Values estimated by a neural network for known or invented materials

[ML-r²SCAN] monoclinic Hf3Ta4Nb3Al3O28 [P21/c]: hole effective mass = 5.7 m₀